Estimates from a network trained on simulations (not calculations).

ML-r2SCAN+rVV10 shifted to the HSE06 gap gives K₃HBr₂ (P3̄m1) a Abbe number of 29. ML-r2SCAN shifted to the HSE06 gap + SOC predicts that Fr₃Rb₂TlI₆ (C2/m) has a Abbe number of 18. ML-r2SCAN+rVV10 shifted to the HSE06 gap gives RbNpCl₄F₆ (Pc) a Abbe number of 10. ML-r2SCAN shifted to the HSE06 gap predicts that Zn4V2O9 (P21) has a Abbe number of 23. ML-r2SCAN+rVV10 shifted to the HSE06 gap gives C₂₆H₃₂Cl₂S₂ (P1̄) a Abbe number of 17. ML-r2SCAN shifted to the HSE06 gap gives SrAg₂HfF₈ (Pmmm) a Abbe number of 69. ML-r2SCAN shifted to the HSE06 gap predicts that CePoO₄ (I4₁/amd) has a Abbe number of 9. ML-r2SCAN shifted to the HSE06 gap predicts that BaAgIn9Se15 (R3c) has a Abbe number of 10. ML-r2SCAN shifted to the HSE06 gap gives SrNiV₂O₇ (P2₁/c) a Abbe number of 23. ML-r2SCAN shifted to the HSE06 gap predicts that TbCu(SeO₄)(OH)₃ (Pnma) has a Abbe number of 54. ML-r2SCAN+U shifted to the HSE06 gap predicts that SiGeVO6 (P42nm) has a Abbe number of 24. ML-r2SCAN+rVV10 shifted to the HSE06 gap predicts that P₁₅H₁₇N₃S₂ (P2₁) has a Abbe number of 12. ML-r2SCAN shifted to the HSE06 gap gives Ba₇Br₂F₁₂ (P6̄) a Abbe number of 65. ML-r2SCAN shifted to the HSE06 gap gives CsK(AsO3)2 (P31m) a Abbe number of 51. ML-r2SCAN+U shifted to the HSE06 gap predicts that SnNiMn₃O₈ (R3̄m) has a Abbe number of 11. ML-r2SCAN shifted to the HSE06 gap gives SrBaF₄ (R3̄m) a Abbe number of 99.